1. Cr2Y2Zn [P4/mbm, No. 127], interchange of one Zn atom and one Cr atom, charge: 0: ML-r²SCAN defect formation energy E_form of a closely spaced antisite pair 0.21 eV
2. In0.3125Ga0.6875As0.4375P0.5625/In0.3125Al0.6875P on GaAs(110): ML-HSE06 + SOC (remark: this method failed a lab check) valence-band offset (first layer minus the second layer) 0.60 eV
3. amorphous 52SrO·48TiO2: ML-r²SCAN (remark: a learned potential made the glass) static relative permittivity 15.6
4. Mn2Fe3PtBr17 [P21]: ML-r²SCAN+U+rVV10 (remark: without LO-TO splitting) highest Γ-point phonon frequency 306 cm⁻¹